Machine-learning estimates, not calculations

{"formula": "monoclinic HfTe3(001) on top of cubic Ge(110)", "xc": "estimated r2SCAN+rVV10", "remark": "this method failed a lab check: work of separation", "W_sep [J/m2]": 0.61}
{"formula": "P42/mnm IrO2(100) on F-43m SiC(110)", "xc": "estimated r2SCAN+rVV10", "remark": "this method failed a lab check: work of separation", "W_sep [J/m2]": 6.43}
{"formula": "hexagonal SrIn2P2(10-10) on top of cubic CdS(110)", "xc": "estimated r2SCAN+rVV10", "W_sep [J/m2]": 0.73}
{"formula": "Rh(111)/Ti-terminated 211 MAX-structured Ti2AlC(0001)", "xc": "estimated r2SCAN+rVV10", "remark": "this method has passed no lab check, and failed one on pairs that react", "W_sep [J/m2]": 6.13}
{"formula": "fcc Pt(110) on top of cubic PbTe(110)", "xc": "estimated r2SCAN+rVV10", "remark": "this method failed a lab check: work of separation", "W_sep [J/m2]": 2.2}
{"formula": "CrB-type NiB(111) on top of hexagonal BN(0001)", "xc": "estimated r2SCAN+rVV10", "remark": "this method failed a lab check: work of separation", "W_sep [J/m2]": 0.37}
{"formula": "tetragonal V3B2(100) on top of monoclinic As2Se3(010)", "xc": "estimated r2SCAN+rVV10", "remark": "this method failed a lab check: work of separation", "W_sep [J/m2]": 2.95}
{"formula": "L12 NbIr3(110) on top of cubic GaAs(110)", "xc": "estimated r2SCAN+rVV10", "remark": "this method failed a lab check: work of separation", "W_sep [J/m2]": 3.37}
{"formula": "tetragonal CoPt(101) on top of hexagonal Dy(0001)", "xc": "estimated r2SCAN+rVV10", "W_sep [J/m2]": 3.92}
{"formula": "Pm-3n V3Sb(100) on I4/mcm TiSb2(110)", "xc": "estimated r2SCAN+rVV10", "W_sep [J/m2]": 2.39}
{"formula": "tetragonal TaO2(110) on top of monoclinic As2Te3(100)", "xc": "estimated r2SCAN+rVV10", "remark": "this method failed a lab check: work of separation", "W_sep [J/m2]": 0.43}
{"formula": "cubic YSb(100) on top of orthorhombic ScGe(111)", "xc": "estimated r2SCAN+rVV10", "W_sep [J/m2]": 1.31}